Calculated results with some random noise added

Y3Al5O12 (YAG) (space group Ia-3d), In_i migration, garnet, q = +1 by approximate HSE06 -> E_mig for 3D diffusion 0.49 eV
α-quartz SiO2 (space group P3221), vacancy of O next to a vacancy of Si by approximate HSE06 (remark: v_O–v_Si(-2) may not be converged; the host may rearrange around v_Si(-2)) -> binding energy Eb (V_O⁰ + V_Si²⁻ → (V_O–V_Si)²⁻, isolated defects minus complex) 5.62 eV
2H-WSe2 (space group P63/mmc), Mo on W's site next to N on Se's site by approximate HSE06 -> binding energy Eb (Mo_W⁰ + N_Se⁻ → (Mo_W–N_Se)⁻, isolated defects minus complex) -0.02 eV
InGaZnO4 (IGZO) (space group P2/m), O–Mg defect pair (O_i–Mg_Zn), ordered alloy by approximate HSE06 -> donor level (+/0) above Ev 0.51 eV